Estimated by a model fitted to DFT

F-43m AlP(100) on Pm-3m KMnF3(100) / ML-r2SCAN+rVV10 / work of interfacial separation 1.57 J/m²
YbPd (111) grown on barium hexafluoronickelate(IV) (11-20) / ML-r2SCAN+rVV10 (remark: this method failed a lab check: work of separation) / work of interfacial separation 4.72 J/m²
Fm-3m NaBr(110) on Ia-3 Mg3P2(110) / ML-r2SCAN+rVV10 / work of interfacial separation 0.77 J/m²
HoTl (111) grown on MgAg (110) / ML-r2SCAN+rVV10 / work of interfacial separation 1.73 J/m²
cobalt disilicide (111) grown on samarium oxysulfide (0001) / ML-r2SCAN+rVV10 (remark: this method failed a lab check: work of separation) / work of interfacial separation 2.06 J/m²
zirconium dodecaboride (111) grown on holmium monosulfide (100) / ML-r2SCAN+rVV10 / work of interfacial separation 2.34 J/m²
Ti₂AlN (10-10) grown on copper (110) / ML-r2SCAN+rVV10 / work of interfacial separation 2.11 J/m²
Pm-3m HoTl(111) on Pm-3m NdCd(110) / ML-r2SCAN+rVV10 / work of interfacial separation 1.92 J/m²
P-3m1 Sb2Te(0001) on R-3m NaInS2(10-14) / ML-r2SCAN+rVV10 (remark: this method failed a lab check: work of separation) / work of interfacial separation 0.31 J/m²
Fm-3m Al(110) on P6/mmm HfB2(0001) / ML-r2SCAN+rVV10 / work of interfacial separation 3.8 J/m²
SnO2-terminated barium stannate (001)–nickel (001) interface / ML-r2SCAN+rVV10 (remark: this method failed a lab check: a work of adhesion's change between two substrates) / work of separation (WoS) 2.27 J/m²
LaMg₂ (100) grown on ZrRh₃ (100) / ML-r2SCAN+rVV10 / work of interfacial separation 3.76 J/m²
iridium (110) grown on zirconium pentatelluride (010) / ML-r2SCAN+rVV10 / work of interfacial separation 2.05 J/m²
bismuth ruthenate (111) grown on strontium metasilicate (10-1) / ML-r2SCAN+rVV10 (remark: this method failed a lab check: work of separation) / work of interfacial separation 1.1 J/m²
germanium (110) grown on magnesium silicide (110) / ML-r2SCAN+rVV10 / work of interfacial separation 1.69 J/m²
platinum (100) grown on TaIr₃ (111) / ML-r2SCAN+rVV10 / work of interfacial separation 5.05 J/m²
Ir₃Si (001) grown on LaMg₃ (100) / ML-r2SCAN+rVV10 / work of interfacial separation 3.85 J/m²
hafnium tritelluride (001) grown on TaIr₃ (100) / ML-r2SCAN+rVV10 / work of interfacial separation 2.21 J/m²
indium tantalate (010)–indium (101) interface / ML-r2SCAN+rVV10 (remark: this method failed a lab check: a work of adhesion's change between two substrates) / work of separation (WoS) 0.92 J/m²
β-Co (110) grown on platinum monogermanide (001) / ML-r2SCAN+rVV10 / work of interfacial separation 3.14 J/m²
copper gallium diselenide (110) grown on cubic gallium nitride (110) / ML-r2SCAN+rVV10 / work of interfacial separation 0.89 J/m²
YMg (100) grown on mercuric fluoride (110) / ML-r2SCAN+rVV10 (remark: this method failed a lab check: work of separation) / work of interfacial separation 7.03 J/m²
P6/mmm ScB2(11-20) on P42/mnm CrO2(101) / ML-r2SCAN+rVV10 / work of interfacial separation 3.76 J/m²
P63/mmc Ti(0001) on Fm-3m Au(100) / ML-r2SCAN+rVV10 / work of interfacial separation 4.34 J/m²